# Machine-learning estimates for real and hypothetical materials (not simulated directly)

When Pnma BiCuS2(100) on Fm-3m ScN(100) is calculated with ML-r²SCAN+rVV10 (remark: this method failed a lab check), the work of interfacial separation is 0.79 J m⁻².
When Nd6Pd13Cu4 in Im-3m is calculated with ML-r2SCAN, the K_0 is 117 GPa.